# Properties predicted by machine learning for materials that may not exist (not first-principles results)

| formula | space group | case | method | remark | ionization potential [eV] |
|---|---|---|---|---|---|
| F₆IrMn | Fm3̄m, no. 225 | (100) slab, from the bulk band edges | ML-DFT-HSE06 | - | 8.27 |
| HgSb | Pbca, no. 61 | (001) slab, from the bulk band edges | ML-DFT-HSE06 | - | 4.58 |
| C₄H₈Br₂O₂Zn | P2₁/c, no. 14 | (011) slab, from the bulk band edges | ML-DFT-HSE06 | - | 7.41 |
| S₆SnTe₂ | C2/m, no. 12 | (201̄) slab, from the bulk band edges | ML-r2SCAN+rVV10 | - | 5.97 |
| LaO₉Ta₃ | P2₁/m, no. 11 | (101̄) slab, from the bulk band edges | ML-DFT-HSE06 | - | 7.20 |
| BaGeSiO5 | C2/c | (011) surface, from the bulk band edges | ML-DFT-r2SCAN | - | 6.09 |
| Na2AgF4 | P21/c | (11-1) surface, from the bulk band edges | ML-DFT-HSE06 | - | 7.52 |
| InAlSe2 | Cm | (112) surface, from the bulk band edges | ML-DFT-HSE06 | - | 5.41 |
| Pb2Co(BO3)2 | C2/m | (001) surface, from the bulk band edges | ML-DFT-HSE06 | - | 5.04 |
| Be₂GeN₂O | P2₁, no. 4 | (001) slab, from the bulk band edges | ML-DFT-r2SCAN | - | 6.72 |
| AuCN₅Sr₄ | P2₁/c, no. 14 | (010) slab, from the bulk band edges | ML-DFT-HSE06 | - | 2.98 |
| CsCaH3 | R-3m | (01-12) surface, from the bulk band edges | ML-DFT-HSE06 | - | 4.55 |
| MgAlSbTe | Pca21 | (120) surface, from the bulk band edges | ML-r2SCAN+rVV10 | - | 5.41 |
| olivine-type Mg₂S₄Sn | - | (121) slab, from the bulk band edges | ML-DFT-HSE06 | - | 7.29 |
| BaP₄Se₂ | Pnma, no. 62 | (101) slab, from the bulk band edges | ML-r2SCAN+rVV10 | - | 5.02 |
| As₄Ge₂Sr₃ | C2/c, no. 15 | (111̄) slab, from the bulk band edges | ML-r2SCAN+rVV10 | - | 3.68 |
| NaAcSiO4 | P21/c | (001) surface, from the bulk band edges | ML-DFT-r2SCAN | - | 5.18 |
| mercuric cyanamide | P2₁/c, no. 14 | (011) slab, from the bulk band edges | ML-DFT-HSE06 | - | 6.54 |
| Ba₃O₄S₂Sr₃ | P3̄m1, no. 164 | (101̄1) slab, from the bulk band edges | ML-DFT-HSE06 | - | 4.13 |
| SmY2BTe3O3 | P-1 | (1-10) surface, from the bulk band edges | ML-DFT-r2SCAN | 4f levels left out | 5.03 |
| BCdO₃Rb | P2₁3, no. 198 | (100) slab, from the bulk band edges | ML-DFT-HSE06 | - | 6.04 |
| aluminum cesium sulfate | P3̄m1, no. 164 | (101̄0) slab, from the bulk band edges | ML-DFT-HSE06 | - | 9.80 |
| K₂PtSe₂ | Immm, no. 71 | (123) slab, from the bulk band edges | ML-DFT-HSE06 | - | 4.81 |
| B₃O₉YZn₃ | R3̄, no. 148 | (022̄1) slab, from the bulk band edges | ML-DFT-r2SCAN | - | 7.10 |